Estimates for ideal, clean interfaces

| formula | functional | remark | work of separation [J/m²] |
|---|---|---|---|
| RbErS₂(0001) on a Th₃N₄(011̄5) substrate | ML-estimated r²SCAN+rVV10 | - | 0.3 |
| Be(0001) on VB(101) (CrB structure) | ML-estimated r²SCAN+rVV10 | this method has passed no lab check, and failed one on pairs that react | 3.6 |
| TiGa₃(112) on a HfMo₂(100) substrate | ML-estimated r²SCAN+rVV10 | - | 4.4 |
| P63/mcm Sc5Ge3(10-10) on Fm-3m Rb2SnCl6(110) | ML-estimated r²SCAN+rVV10 | this method failed a lab check: work of separation | 2 |
| Fm-3m ZrB12(100) on Fm-3m Rh(100) | ML-estimated r²SCAN+rVV10 | - | 5.4 |
| YMg(100) on an YCuS₂(100) substrate | ML-estimated r²SCAN+rVV10 | this method failed a lab check: work of separation | 1.4 |
| NdCd(110) on an Au(111) substrate | ML-estimated r²SCAN+rVV10 | - | 2.8 |
| I-42d ZnSiAs2(110) on Pmc21 InGaN2(100) [wurtzite (11-20)] | ML-estimated r²SCAN+rVV10 | - | 1.4 |
| Nb₂Se(001) on a Mo₃Ga(110) substrate | ML-estimated r²SCAN+rVV10 | - | 2.8 |
| Os(0001) on Li2O(110) (antifluorite structure) | ML-estimated r²SCAN+rVV10 | this method failed a lab check: a work of adhesion's change between two substrates | 1.4 |
| CuGaS₂(101) on a NiBr₂(0001) substrate | ML-estimated r²SCAN+rVV10 | - | 0.2 |
| SrMg(110) on a Li₂Te(110) substrate | ML-estimated r²SCAN+rVV10 | this method failed a lab check: work of separation | 0.6 |
| Co₂MnSi(211) on a Ta₆S(001) substrate | ML-estimated r²SCAN+rVV10 | - | 4.5 |
| TbZn(111) on a CuAl₂(110) substrate | ML-estimated r²SCAN+rVV10 | - | 2.9 |
| Pt(111)/CoSi(110) (FeSi structure) interface | ML-estimated r²SCAN+rVV10 | this method has passed no lab check, and failed one on pairs that react | 4 |
| ThN(100) on a GaSb(110) substrate | ML-estimated r²SCAN+rVV10 | this method failed a lab check: work of separation | 1.5 |